Predictions of a model fitted to DFT for real and hypothetical materials (not simulated directly):

We ran ML-r2SCAN meta-GGA on Sc3Co2Mn (P4/mmm, no. 123) and found that its transverse sound speed is 3.27 km/s.
We ran ML-r2SCAN meta-GGA on SrPd6Al4 (P-6m2, no. 187) and found that its transverse sound speed is 2.53 km/s.
When CaLaRh (P4/nmm) is calculated with ML-r2SCAN meta-GGA, the transverse sound speed is 1.70 km/s.
When CaLu2O6 (Pnma, no. 62) is calculated with ML-r2SCAN meta-GGA, the transverse sound speed is 3.05 km/s.
When Sr2Mg2Zn15 (R-3m, no. 166) is calculated with ML-r2SCAN meta-GGA, the transverse sound speed is 2.62 km/s.
We ran ML-r2SCAN meta-GGA on Rb2MgO2 (P21/c, no. 14) and found that its transverse sound speed is 1.94 km/s.
We ran ML-r2SCAN meta-GGA on Mn2CuHg (P42/mnm, no. 136) and found that its transverse sound speed is 1.90 km/s.
When Ba2PtSn6 (P-3m1, no. 164) is calculated with ML-r2SCAN meta-GGA, the transverse sound speed is 1.76 km/s.
When Ta2GeTe4 (R3m, no. 160) is calculated with ML-r2SCAN+rVV10, the transverse sound speed is 1.82 km/s.
We ran ML-r2SCAN meta-GGA on Sn2Pt2Ga3 (C2/m, no. 12) and found that its transverse sound speed is 1.86 km/s.
When Pr2SiO4(CH2) (P-1) is calculated with ML-r2SCAN meta-GGA, the transverse sound speed is 3.07 km/s.
When FeRhCoAu (P1) is calculated with ML-r2SCAN meta-GGA, the transverse sound speed is 2.26 km/s.
We ran ML-r2SCAN meta-GGA on La3Cu4 (Immm, no. 71) and found that its transverse sound speed is 1.28 km/s.
When MgSiB2 (P42/mmc, no. 131) is calculated with ML-r2SCAN meta-GGA, the transverse sound speed is 5.80 km/s.
We ran ML-r2SCAN meta-GGA on ScAu2Al4 (Pnma) and found that its transverse sound speed is 2.70 km/s.
We ran ML-r2SCAN meta-GGA on Hf3MgZn2Pd6 (P4/mmm, no. 123) and found that its transverse sound speed is 1.63 km/s.
We ran ML-r2SCAN meta-GGA on Gd4Ni2O (I4/mmm, no. 139) and found that its transverse sound speed is 1.84 km/s.
When (C6H8N2)(C6Ag2F4) (P-1, no. 2) is calculated with ML-r2SCAN+rVV10, the transverse sound speed is 1.63 km/s.
When V5GaIn2 (P-3, no. 147) is calculated with ML-r2SCAN meta-GGA, the transverse sound speed is 2.91 km/s.
When Mg3NiH3Ge2 (P-62m, no. 189) is calculated with ML-r2SCAN meta-GGA, the transverse sound speed is 3.17 km/s.
When Pb3AsS4Cl (P63mc, no. 186) is calculated with ML-r2SCAN meta-GGA, the transverse sound speed is 1.45 km/s.
We ran ML-r2SCAN+rVV10 on GaFSe3 (P-31m) and found that its transverse sound speed is 1.74 km/s.
We ran ML-r2SCAN+rVV10 on Eu2AsI (R-3m, no. 166) and found that its transverse sound speed is 1.91 km/s.
We ran ML-r2SCAN+U on Ag3FeRhO7 (I4mm, no. 107) and found that its transverse sound speed is 2.31 km/s.
When Y2Ni3Al2B4 (Fmmm, no. 69) is calculated with ML-r2SCAN meta-GGA, the transverse sound speed is 4.16 km/s.
We ran ML-r2SCAN meta-GGA on BaZrNb2O8 (P-3m1, no. 164) and found that its transverse sound speed is 2.33 km/s.
When LuTa3O9 (P21/m, no. 11) is calculated with ML-r2SCAN meta-GGA, the transverse sound speed is 3.18 km/s.
We ran ML-r2SCAN meta-GGA on ScZrPdIn (P4mm, no. 99) and found that its transverse sound speed is 2.29 km/s.
We ran ML-r2SCAN+rVV10 on Si9H15AlNO7P2 (Cc, no. 9) and found that its transverse sound speed is 2.16 km/s.
When V6N13 (C2/m, no. 12) is calculated with ML-r2SCAN+U, the transverse sound speed is 4.48 km/s.
We ran ML-r2SCAN meta-GGA on CuGe2IrPt4 (P-62m, no. 189) and found that its transverse sound speed is 1.83 km/s.
When Cr3Cu3B4 (Amm2, no. 38) is calculated with ML-r2SCAN meta-GGA, the transverse sound speed is 4.35 km/s.